Surrogate-model predictions

polar orthorhombic HfO2, W on Hf's site next to interstitial Hf / estimated HSE06 (remark: shallow levels aren't counted) / ε(-2/-3) measured down from the conduction band edge: 1.09 eV
SiC (P63mc), interstitial Ni carrying total charge +2, 4H / surrogate HSE06 / energy barrier for diffusion (excluding formation): 2.32 eV
silicon, As on Si's site next to Pd on Si's site / surrogate HSE06 / binding energy with the Fermi level at the conduction band's bottom: 0.89 eV